* ordered NaAlSe0.5S1.5 [No. 5]: ML-r2SCAN+rVV10 vibrational free energy at 298 K -3 meV/atom
* ordered Hf3.75Zr1.25SO9 [No. 188]: ML-r²SCAN vibrational free energy at 298 K 39 meV/atom
* Sr3TiF6 [No. 36]: ML-r²SCAN vibrational free energy at 298 K -7 meV/atom
* NaYbMo2O8 [I-4]: ML-r²SCAN vibrational free energy at 298 K 38 meV/atom
* LuPd2Fe [No. 225]: ML-r²SCAN vibrational free energy at 298 K -51 meV/atom
* AlIn2Ga3N6 [No. 10]: ML-r²SCAN vibrational free energy at 298 K 49 meV/atom
* NaCSe2 [No. 65]: ML-r²SCAN vibrational free energy at 298 K -12 meV/atom
* NiB2C2 [Pmmn]: ML-r²SCAN vibrational free energy at 298 K 105 meV/atom
* TaAl3Cd3Cl5F12 [Pc]: ML-r2SCAN+rVV10 vibrational free energy at 298 K 8 meV/atom
* SrSc2Ge3S10 [P21/m]: ML-r²SCAN vibrational free energy at 298 K -4 meV/atom
* CdV2O3(O2) [No. 59]: ML-r2SCAN+U vibrational free energy at 298 K 43 meV/atom
* Hf3ZrTiSn3S16 [No. 164]: ML-r2SCAN+rVV10 vibrational free energy at 298 K -7 meV/atom
* La3N4 [No. 43]: ML-r2SCAN+rVV10 vibrational free energy at 298 K 10 meV/atom
* RaSrCaS3 [Pnma]: ML-r2SCAN+rVV10 vibrational free energy at 298 K -27 meV/atom
* Hf2TeO6 [No. 139]: ML-r²SCAN vibrational free energy at 298 K 32 meV/atom
* InCu3Pt2S6 [No. 102]: ML-r²SCAN vibrational free energy at 298 K -9 meV/atom
* SnGe2Se3S3 [No. 146]: ML-r2SCAN+rVV10 vibrational free energy at 298 K -23 meV/atom
* In4P2O9 [No. 165]: ML-r2SCAN+U vibrational free energy at 298 K 39 meV/atom
* Ca6InCr(BO3)6 [No. 148]: ML-r2SCAN+U vibrational free energy at 298 K 72 meV/atom
* SnB2O5 [No. 14]: ML-r²SCAN vibrational free energy at 298 K 97 meV/atom
* Y12Ni5Al [No. 9]: ML-r²SCAN vibrational free energy at 298 K -45 meV/atom
* TiMnGe [P-62m]: ML-r²SCAN vibrational free energy at 298 K -6 meV/atom
* GeV4Te8 [No. 216]: ML-r²SCAN vibrational free energy at 298 K -39 meV/atom
* CuZnSn [No. 186]: ML-r²SCAN vibrational free energy at 298 K -45 meV/atom
* La2S3 [No. 11]: ML-r²SCAN vibrational free energy at 298 K -23 meV/atom
* K2CuAs [No. 63]: ML-r2SCAN+rVV10 vibrational free energy at 298 K -50 meV/atom
* GeNb4Se8 [F-43m]: ML-r²SCAN vibrational free energy at 298 K -21 meV/atom
* Sr6ReIn(BO3)6 [No. 2]: ML-r2SCAN+U vibrational free energy at 298 K 60 meV/atom
* YCrWO6 [No. 163]: ML-r2SCAN+U vibrational free energy at 298 K 46 meV/atom
* In10Si6C [No. 38]: ML-r²SCAN vibrational free energy at 298 K -31 meV/atom
* BaSiRuO5 [C2/c]: ML-r²SCAN vibrational free energy at 298 K 50 meV/atom
* HgZnSe2 [P3m1]: ML-r2SCAN+rVV10 vibrational free energy at 298 K -57 meV/atom